Surrogate-model predictions

ZnTe in F-43m, Re(i), q = 0, zinc-blende by surrogate r2SCAN -> migration barrier 0.97 eV
SiC, Fe_C + V_C complex with charge +1, 3C by ML-r2SCAN -> energy barrier for diffusion (excluding formation) 5.65 eV
germanium, Pd on interstitial sites in the +2 charge state by surrogate r2SCAN -> energy barrier for diffusion (excluding formation) 0.44 eV
zinc-blende ZnSe, Mn atom at an interstitial site in charge state 0 by ML-r2SCAN -> long-range migration barrier 0.43 eV
NiSi2 in Fm-3m, vacancy-mediated Fe diffusion, fluorite-type, on Ni's site, paired with a vacancy of Ni by estimated r2SCAN -> migration energy 3.77 eV
La2O3, Cl on interstitial sites carrying total charge +1, hexagonal by ML-estimated r2SCAN -> kinetic barrier to long-range diffusion 1.15 eV
ZnS in F-43m, Hf migration by the vacancy mechanism, zinc-blende, on Zn's site, paired with a vacancy of Zn, charge 0 by ML-r2SCAN -> diffusion barrier 1.68 eV
Al2O3, Se_int, q = 0, corundum by ML-predicted r2SCAN -> migration barrier 1.56 eV